A machine-learned model estimated all of the following values to approximate the stated functional; they are not calculations or measurements. Some random noise has been added.

The binding energy (drop in energy from two distant neutral defects to one neutral pair) obtained with surrogate HSE06 for the V_Zn defect as a nearest neighbour of Sc at a site normally held by Zn in ZnSe (F-43m) is about 2.9 eV.
We consider silicon containing interstitial Na attached to the vacancy-centred C4V cluster, for which the surrogate HSE06 trapping energy (energy released when the neutral cluster binds one more neutral interstitial) is 4.71 eV.
Our surrogate r2SCAN+rVV10 estimate of the relaxed work of separation for Ag(111) on SiO2(101) (α-cristobalite structure) with 2/3 ML of H trapped beneath the film (remark: this method failed a lab check: a work of adhesion's change between two substrates) is 0.3 J/m2.
For the Ir(001)/IrO2(101) (rutile structure) boundary decorated with 7.5 atoms of O per square nanometre (remark: not checked against measurements), surrogate r2SCAN gives the relaxed work of separation (cost per unit area of detaching the film, with the impurity on the more favourable face) as 1.5 J/m2.
Evaluating the relaxed work of separation for an interface holding 0.75 ML of Ti between Al(111) and ZrSi(210) (FeB structure) (remark: not checked against measurements) with surrogate r2SCAN gives about 3.1 J/m².
When ZrSiO4 with the As_O substitutional defect sitting right next to Sb on the O sublattice is treated with surrogate HSE06, the neutral complex binding energy is 1.7 eV.
In this work, the total binding energy (neutral cluster relative to all its separate neutral parts, positive if bound) for the dopant-decorated vacancy Sb2SeV in Ge (Fd-3m) at the surrogate HSE06 level is 5.28 eV.
